A machine-learned model estimated all of the following values to approximate the stated functional; they are not calculations or measurements. Some random noise has been added.

For one vanadium atom in an interstitial position at the buried interface of RhGe-covered SiGe(110) (remark: an idealized interface), surrogate r2SCAN gives the interfacial segregation energy as about -1.6 eV.
The surrogate r2SCAN result for the relaxed adhesion energy (work per area to split the interface, minimized over which surface keeps the impurity) of an interface holding B at 0.78 monolayer coverage between Ag(001) and Sr-ended SrHfO3(010) (orthorhombic perovskite structure) (remark: not checked against measurements) is 1.2 J/m2.
For a system consisting of the Rh(001)/anti-rutile-type Ti2N(111) interface with an amount of Ti equivalent to 0.44 ML (remark: this method has passed no lab check, and failed one on pairs that react), the surrogate r2SCAN+rVV10 relaxed work of separation is 3.2 J/m².
Applied to a complex of substitutional Pt on the Ge site and a vacancy on the Ge sublattice at nearest-neighbour separation in SiGe, ordered as zinc blende (the real alloy is random) (remark: all defects neutral), surrogate HSE06 gives the binding energy as 1.9 eV.
In the surrogate HSE06 description of Pt at an interstitial site with substitutional Mo on the Cd site as its nearest neighbour in CdTe, the neutral complex binding energy is about 1.14 eV.
We report the surrogate HSE06 pair dissociation energy (energy needed to split the neutral pair into isolated neutral defects) for a pair of adjacent defects in Si comprising substitutional Ge and the Fe interstitial as about 0.3 eV.
In the surrogate r2SCAN description of W(110) in contact with rock salt-type MgO(001) across an interface containing Ti at 0.50 monolayer coverage (remark: not checked against measurements), the interfacial work of separation is about 0.98 J/m2.
Q: What is the surrogate r2SCAN+rVV10 relaxed work of adhesion for Zn(0001) on HfSi(111) (FeB structure) with S at a dose of 3.1e14 cm^-2 between them (remark: this method has passed no lab check, and failed one on pairs that react)? A: 0.9 J/m².
Entry for the centre in wurtzite BeO resulting from the capture of an extra Nb atom between lattice sites by the O monovacancy: surrogate HSE06 neutral complex binding energy = 3.8 eV.
The pair binding energy (neutral charge states, negative if unbound) that surrogate HSE06 assigns to the nearest-neighbour pair of a vacant S site and a single Ba atom replacing W in bulk 2H-WS2 is about 3.47 eV.
[surrogate HSE06] The neutral complex binding energy for a substitutional Ba atom with the Ta interstitial as its nearest neighbour in silicon is about 2.30 eV.
The surrogate r2SCAN result for the relaxed film-substrate work of separation of the Mo(110)/CrB-type NbB(010) interface with 12.0 atoms of O per square nanometre (remark: not checked against measurements) is about 3.15 J/m².
Surrogate r2SCAN | substitutional Si on the Ge site where amorphous PrYO3 meets Ge(001) (remark: an idealized interface; a learned potential made the glass) | interfacial segregation energy | -1.5 eV
